Machine-learning estimates, not calculations

We ran ML-r2SCAN+rVV10 on the Re(0001)/corundum-type Ga2O3(11−20) interface (remark: this method failed a lab check: a work of adhesion's change between two substrates) and found that its reversible work per unit area to separate the interface into two free surfaces is 2 J/m^2.

We ran ML-r2SCAN+rVV10 on I41/amd Mo2N(100) on R-3m CdCl2(0001) (remark: this method failed a lab check: work of separation) and found that its work per unit area to separate the interface into two free surfaces is 0.4 J/m^2.

We ran ML-r2SCAN+rVV10 on the CuAu(001) [P4/mmm]/Fe4N(111) [Pm-3m] interface and found that its work per unit area to separate the interface into two free surfaces is 3.6 J/m^2.

When the KDyS2(10-14) [R-3m]/PbBrF(001) [P4/nmm] interface is calculated with ML-r2SCAN+rVV10, the work per unit area to separate the interface into two free surfaces is 0.5 J/m^2.

We ran ML-r2SCAN+rVV10 on the SrAg5(0001) [P6/mmm]/GaAsO4(0001) [P3_121] interface (remark: this method failed a lab check: work of separation) and found that its work per unit area to separate the interface into two free surfaces is 2.1 J/m^2.

We ran ML-r2SCAN+rVV10 on the Mo2N(101) [I4_1/amd]/CuAlO2(11-20) [P6_3/mmc] interface (remark: this method failed a lab check: work of separation) and found that its work per unit area to separate the interface into two free surfaces is 2.2 J/m^2.

When the ScGe2(010) [Cmcm]/ScRh3(110) [Pm-3m] interface is calculated with ML-r2SCAN+rVV10, the work per unit area to separate the interface into two free surfaces is 4.3 J/m^2.

When the Rh(001)/MoO2(010) interface is calculated with ML-r2SCAN+rVV10 (remark: this method has passed no lab check, and failed one on pairs that react), the reversible work per unit area to separate the interface into two free surfaces is 2.3 J/m^2.